Estimates, from a fitted model

For each compound: ML-estimated thermal expansion coefficient α [10⁻⁶/K]; ML-estimated thermal conductivity κ [W m⁻¹ K⁻¹]
LaNO4 = 16.5 2.96
AgInMn2S4 = 5.2 1.67
MgNb1.92Ta0.08S4 = 9.2 4.71
HfAlCu2 = 13.3 41.0
PbAl2Se2O8 = 12.5 1.58
K5GeAs3 = 30.0 1.00
Y3EuI11 = 21.8 0.67
W2LuNaO8 = 10.1 2.85
Ca3ErCl9O33 = 31.6 1.60
Y3Gd6HO14 = 9.6 2.10
NdAs5O14 = 8.9 2.94
W2Bi6O15 = 8.4 1.23
AgH = 25.3 3.47
Ir2KO6 = 10.0 6.1
Fm-3m Ni2FeH6 = 17.3 19.9
Dy0.03Mg2.97Sb1.5P0.5 = 20.3 1.46
Bi2P2PdO10 = 10.8 2.43
PrSb0.4As0.6 = 10.9 4.65
Ba2BNbO6 = 10.1 2.30
Lu3AlO6 = 8.5 4.97
KB2Cu = 19.9 13.2
V2As4PbO14 = 9.4 2.17
Os2La2N7 = 8.0 8.5
tetragonal Fe0.9934Ti0.0018Mn0.0025Cr0.0003S1.002 (P4/nmm) = 17.3 7.1
Li0.8Mg0.2 = 41.1 66
InAs3O9 = 8.2 5.3
Co0.1Ga0.9Na0.98O2 = 11.8 4.58